Estimates, from a fitted model

Columns: ML-estimated ΔH_f [eV/atom]; ML-estimated atomic volume Ω [Å³ per atom]; ML-estimated bulk modulus [gigapascals]; ML-estimated thermal conductivity [W/(m K)]; ML-estimated shear modulus μ [GPa]
Ga$_2$Pd | -0.51 16.7 112 54 26
As$_2$Pd$_5$ (C2/c, no. 15) | -0.41 15.2 150 11.0 27
Cd3CI6Cl4 | -0.63 34 13.2 0.427 6.2
MgTeO4 | -1.88 11.0 154 18.1 90
NiSnTe$_4$Cu$_2$ | -0.20 26 51 2.18 19
RhGa$_2$ | -0.57 15.1 144 21.9 66
Sn$_2$Sb (P4/nmm, no. 129) | -0.07 28 47.2 22.8 21
Nb$_2$Si$_3$ | -0.59 14.9 188 19.0 140
Ru4.64Cr8.36 | 0.04 12.7 234 15.5 90
NaOH$_2$ | -1.09 10.9 16.2 6.1 11
SmIO | -2.99 25 38.2 2.85 24
Ni2PdGe | -0.35 12.4 187 5.3 73
GaHS (Pmmn, no. 59) | -0.45 18.6 19.0 4.35 14
Ge2Au | 0.01 19.2 94 18.4 34
CeGeO$_4$ | -2.84 12.7 171 8.0 64
Sr3TmCoO6 | -2.93 13.8 128 1.61 64
Bi$_2$Cl$_3$Cs$_3$F$_6$ | -2.33 25 20.4 0.427 10
FeNa2SnSe4 | -0.77 27 28.1 1.20 11
Ni$_2$TiO$_4$ | -2.13 10.3 184 6.1 75
Cd(YO$_2$)$_2$ | -3.18 14.9 138 4.99 51
Tl$_2$GeF$_6$ | -2.35 17.1 22.3 1.11 9
LuH$_4$I$_3$O$_{11}$ | -1.02 13.0 33.4 1.00 18
Y$_5$Cd$_3$ | -0.32 28 53 10.8 28
InO | -1.59 17.5 93 21.2 29